Learned estimates of DFT results for real and hypothetical materials (not calculations).

amorphous Fe66K26Si8 oxide by ML-r²SCAN+rVV10 (remark: a learned potential made the glass) -> Young's modulus 53 GPa
amorphous Si60Mg32B8 oxynitride with 50% N by ML-r²SCAN+rVV10 (remark: a learned potential made the glass) -> Young's modulus 147 GPa